Output of a DFT surrogate for real and hypothetical materials (not calculations).

Task: estimate the ML-r2SCAN result for GaBa2Ge3 [P-31c].
Answer: predicted band-gap energy 0.00 eV

Task: estimate the ML-r2SCAN result for Cu and Zn on each other's sites in Sc2Mg2Cu2AuZn [P-4m2] (charge: 0).
Answer: defect formation energy E_form of a closely spaced antisite pair -0.07 eV

Task: estimate the ML-r²SCAN+rVV10 with HSE06 band edges result for Fdd2 Sr3As4(010) on F-43m GaN(110).
Answer: valence-band offset (Sr3As4 minus GaN) 1.65 eV

Task: estimate the ML-r2SCAN result for melt-quenched amorphous (La2O3)0.637(Al2O3)0.133(SiO2)0.23 (remark: a learned potential made the glass).
Answer: predicted band gap including tail states 4.08 eV

Q: What does ML-r2SCAN give for Li53N18H (01-14) [P3m1]?
A: The γ_surf is 0.75 J/m2.

Task: estimate the ML-r²SCAN+rVV10 with HSE06 band edges result for the C15 NdPt2 (100)/tetragonal CdZnTe2 (001) [zincblende (100)] contact (remark: this method failed a lab check; 4f levels left out).
Answer: Ec − EF at the interface 0.62 eV

Q: What does ML-r2SCAN give for NaLi3Si4Ir20 [P4/mmm]?
A: The shear modulus G is 109 GPa.

Q: What does ML-HSE06 give for In4Se3S [Cm]?
A: The electronic contribution to the dielectric constant is 6.86.

Q: What does ML-HSE06 give for ZnMnSe2 (0 0 1) [P-4m2] (from the bulk band edges)?
A: The ionisation energy is 6.50 eV.

Task: estimate the ML-r²SCAN+rVV10 result for Ni(001) on SnO(001) (litharge structure) (remark: this method failed a lab check).
Answer: reversible work per unit area to separate the interface into two free surfaces 1.93 J/m2

Task: estimate the ML-r²SCAN+rVV10 with HSE06 band edges result for the tetragonal Nb5Se4 (110)/orthorhombic Si2CN4 (100) contact (remark: this method failed a lab check).
Answer: Ec − EF at the interface 3.01 eV

Q: What does ML-HSE06 give for beta-K2SO4-type K2SeO4?
A: The electronic contribution to the dielectric constant is 2.33.